Ga3SiCN3 (No. 6) / ML-HSE06 / estimated band-gap energy: 3.82 eV